Rb2Mn3S4 (Ibam)
functional: ML-DFT-r2SCAN
shear modulus: 17.7 GPa

C2/m Ni3Sn4(20-1) on Fddd RuGa2(111), fit 2
functional: ML-r2SCAN+rVV10 with HSE06 band edges
remark: this method failed a lab check
n-type Schottky barrier height: 0.81 eV

amorphous SiO2/HfO2 with an oxide layer of 75% Sc and 25% Tc
functional: ML-DFT-r2SCAN
remark: a learned potential made the glass; this method failed a lab check; the HfO2 is largely crystalline
V$_{t}$ shift: -0.215 V

Sn$_{5}$Ca$_{3}$Sr$_{2}$S$_{10}$O$_{40}$ (I-4m2), at 300 K
functional: ML-r2SCAN+U
k$_{L}$ (no isotope scattering): 0.70 W/(m K)

TiZr$_{3}$Ge$_{4}$O$_{12}$ (Pm)
functional: ML-DFT-r2SCAN
B$_{0}$: 91 GPa

thallium magnesium sulfide (Tl$_{2}$Mg$_{2}$S$_{5}$) (P-3m1)
functional: ML-DFT-HSE06
predicted E$_{gap}$: 1.44 eV

Cu7Si (Fm-3m), (111) surface
functional: ML-DFT-r2SCAN
ΔE_F* (r2SCAN): -0.66 eV

SnSb$_{2}$Te$_{4}$ (R-3m), point defect V$_{Te}$, in the growth that favours it most
functional: ML-r2SCAN+rVV10 with HSE06 band edges
remark: further charges may be stable
formation energy ΔE$_{f}$ with the Fermi level at the center of the bandgap: 1.33 eV

barium gadolinium silver selenide (BaGdAgSe$_{3}$) (Cmcm), (130) surface
functional: ML-DFT-r2SCAN
E$_{vac}$ − E$_{VBM}$: 4.47 eV

Ca$_{2}$MnAg$_{6}$ intermetallic (P6/mmm)
functional: ML-DFT-r2SCAN
B$_{0}$: 62 GPa

a-Si$_{15.4}$Y$_{14.6}$B$_{6.7}$Al$_{5}$O$_{35}$N$_{23.4}$
functional: ML-r2SCAN+rVV10
remark: a learned potential made the glass
E: 117 GPa

niobium arsenide (P6$_{3}$/mmc), (10-11) surface
functional: ML-r2SCAN+rVV10
electron work function: 3.93 eV

Ir2HfN4 (I41/a)
functional: ML-r2SCAN+U
B$_{0}$: 274 GPa

zirconium rhenium nitride (ZrReN$_{2}$) (Pnma), (103) surface
functional: ML-DFT-r2SCAN
surface energy γ: 1.55 J/m²

a-Zr$_{27}$Al$_{7.6}$O$_{65.4}$
functional: ML-r2SCAN+rVV10
remark: a learned potential made the glass
formation energy: -3.57 eV/atom

vanadium gallium tin nitride (V$_{4}$GaSnN$_{2}$) (P-6m2), point defect v$_{Ga}^{0}$, Ga-rich
functional: ML-DFT-r2SCAN
defect formation enthalpy ΔH$_{f}$: 1.65 eV

thallium manganese lead selenide (Tl$_{2}$MnPbSe$_{4}$) (I-42m)
functional: ML-DFT-HSE06
predicted E$_{gap}$: 0.60 eV

film of Tc on a-HfSiO$_{4}$
functional: ML-DFT-r2SCAN
remark: a learned potential made the glass
ideal work of separation with unrelaxed surfaces: 1.58 J/m²

film of Zr$_{2}$Ni on ZnTe(001)
functional: ML-r2SCAN with HSE06 band edges
remark: this method failed a lab check
n-type Schottky barrier height: 1.20 eV

film of YIr$_{2}$ on H-terminated diamond(110)
functional: ML-r2SCAN with HSE06 band edges
remark: this method failed a lab check
n-type Schottky barrier height: 4.08 eV

Cd$_{0.4375}$Zn$_{0.5625}$Se/GaSb$_{0.6875}$As$_{0.3125}$ on a (001) In$_{0.625}$Al$_{0.375}$As substrate
functional: ML-HSE06+SOC
remark: this method failed a lab check
CBM of GaAs$_{0.3125}$Sb$_{0.6875}$ relative to Zn$_{0.5625}$Cd$_{0.4375}$Se: 0.27 eV

LaPS (Pnma), point defect F$_{S}$
functional: ML-r2SCAN with HSE06 band edges
remark: further charges may be stable
transition level ε(+1/0) measured from the VBM: 0.74 eV

HgAg$_{2}$GeS$_{4}$ (I-4), point defect P$_{S}$
functional: ML-r2SCAN with HSE06 band edges
remark: further charges may be stable
transition level ε(0/-1) measured from the VBM: 0.87 eV

PtTe on Ge(110)
functional: ML-r2SCAN with HSE06 band edges
remark: this method failed a lab check
n-type Schottky barrier height: 0.69 eV

ScMg intermetallic (Pm-3m), (110) surface
functional: ML-DFT-PBEsol
electron work function: 3.87 eV

hexagonal Zr$_{3}$Al$_{3}$C$_{5}$(0001) with an orthorhombic Fe$_{3}$C(010) overlayer
functional: ML-r2SCAN+rVV10
remark: this method failed a lab check
ideal work of separation: 3.56 J/m²

Hf3O4H4 (Pmmn)
functional: ML-DFT-r2SCAN
static ε$_{r}$: 20.1

fcc copper, dilute solid solution of manganese
functional: ML-DFT-r2SCAN
heat of solution ΔH$_{sol}$ from the pure element: 0.16 eV

K2HgSnTeSeS2 (Cm, no. 8)
functional: ML-r2SCANh
remark: without LO-TO splitting
highest optical phonon frequency at Γ: 341 cm⁻¹

Hf5U5Ni2P12 (I4/mmm)
functional: ML-r2SCAN, quasi-harmonic to first order
mean linear thermal expansion coefficient at 300 K from r2SCAN: 9.1 ppm/°C

BeK$_{2}$Si$_{4}$Se$_{2}$O$_{14}$ (R32)
functional: ML-DFT-r2SCAN
predicted E$_{gap}$: 4.73 eV

Sr$_{3}$FC (P6$_{3}$/mmc)
functional: ML-r2SCAN+rVV10
remark: without LO-TO splitting
highest optical phonon frequency at Γ: 535 cm⁻¹